Estimates, from a fitted model

Columns: ML-estimated electronic dielectric constant; ML-estimated enthalpy of formation [eV per atom]; ML-estimated average volume per atom [Å³]
B0.64In0.1248Al0.0052Ga0.23N | 4.54 -0.86 9.34
MgNb₂Fe₃O₉ | 4.87 -2.39 10.92
CoScF₆ | 2.26 -3.18 13.52
Sr₃Al₂As₄ | 8.0 -1.08 26.7
Al0.64In0.13Ga0.2116B0.0184N (space group P63mc) | 4.56 -1.20 11.13
scandium tribromide | 3.78 -1.99 30.5
barium phosphide | 8.8 -1.18 34.8
Y2Se3 | 6.4 -2.14 27.8
H₄N (space group Fm3̄m, no. 225) | 2.11 -0.19 8.48
Y₀.₆₄In₀.₁₃Ga₀.₂₁₈₅Zn₀.₀₁₁₅N (space group P6₃mc, no. 186) | 6.2 -1.35 14.37
CsSmSe₂ | 5.2 -1.99 33.3
Mg₂OCl | 3.35 -2.42 13.86
Ba₄Nb₂O₉ | 3.71 -3.17 17.85
Fe(AuSe)₂ | 13.2 -0.16 20.2
LaMnAs₀.₉₅Co₀.₀₅O | 8.2 -2.10 18.92
K3P2F13 | 1.77 -3.03 14.61
LuI₂.₂₅Al₀.₇₅ | 5.7 -1.17 34.6
Tl₀.₂Na₀.₈GaS₂ (space group C2/c, no. 15) | 4.70 -1.07 22.9
Al0.64C0.0078In0.1222B0.23N | 4.36 -1.25 10.25
Rb₂YBr₃Cl₂ | 2.76 -2.29 35.0
Te0.83Se0.17 | 21.4 -0.04 32.3
Ge₀.₇₅C₀.₂₅O₂ | 2.78 -1.81 12.67
Ge₂Sb₂O₄Se | 7.1 -1.23 18.86
CsBrHI | 2.97 -1.16 36.4